Learned estimates of DFT results for known or invented materials.

When C15H15N3O5S in P-1, triclinic is calculated with ML-DFT-r2SCAN, the strongest infrared line is 2187 cm-1. We ran ML-r2SCAN with spin–orbit coupling on AgNa4TlN8 in Cmmm, orthorhombic and found that its valence spin splitting is 0.00 meV. We ran ML-DFT-r2SCAN on Cr2Rh3 in I4/mmm and found that its elastic constant (C44) is 149.9 GPa. We ran ML-DFT-r2SCAN on Zn6ScHf5 in Im-3m, cubic and found that its reflectance (450 nm) is 53.6 %. When AgLiGeF6 in P-31c, trigonal is calculated with ML-DFT-r2SCAN, the Young's modulus is 40.5 GPa. When amorphous Y2O3-ZrO2-Lu2O3-TiO2 (molar ratio 34.5:48.9:9.4:7.2) is calculated with ML-r2SCAN with HSE06's shift (remark: a learned potential made the glass; this method failed a lab check), the refractive index at 633 nm is 2.066. We ran ML-DFT-r2SCAN on Al3ZnPt2Zr3 in P3m1, trigonal and found that its least unscreened plasma energy over polarisations is 1.87 eV. When Zn2RbPH2 in Cmcm, orthorhombic (temperature: 300 K) is calculated with ML-DFT-r2SCAN, the frequency below which heat is carried (50%) is 41.7 cm-1. When In2O2(WO4) in R-3m is calculated with ML-r2SCAN with spin–orbit coupling, the conduction spin splitting is 0.0 meV. We ran ML-DFT-r2SCAN on Ga2Ni3Dy2 in R-3m, rhombohedral and found that its interband ε2 (0.5 eV) is 71. We ran ML-DFT-r2SCAN on NbHfZnSb in P4mm and found that its cohesive energy with spin-orbit coupling is 4.34 eV/atom. When InTl3AsS in I-43m, cubic is calculated with ML-r2SCAN+rVV10, the resistivity times mean free path is 40.0 ×10⁻¹⁶ Ω m².